Estimates, from a fitted model

For each compound: ML-estimated thermal conductivity [W/(cm K)]; ML-estimated shear modulus [GPa]
BCoO3 [R-3c] = 0.233, 130
Ca2.958Mn0.003Al1.94Ga0.0248Fe0.0743Si3O12 = 0.071, 110
KAg0.98Cu0.02Te = 0.0093, 14
cesium silver chloride CsAg2Cl3 = 0.00194, 5.6
Si2.99Pb0.01N3.71O0.22 = 0.301, 120
sodium europium oxide NaEuO2 = 0.0492, 48
lithium silver iodide LiAgI2 [I4/mcm] = 0.00394, 6.2
Tl4As2Se11 = 0.0056, 9